ML-r²SCAN gives Ta$_3$Nb$_3$Tl$_2$As$_4$O$_{24}$ (P-6) a hole mass of 7 m_e.
ML-r²SCAN+U predicts that Sr2ZrVO6 (C2/m) has a hole mass of 6 m_e.
ML-r²SCAN+rVV10 predicts that CuCrP$_2$S$_6$ (P2/c) has a hole mass of 2.5 m_e.
ML-r²SCAN+rVV10 predicts that LiHgReO$_4$ (I-4) has a hole mass of 4 m_e.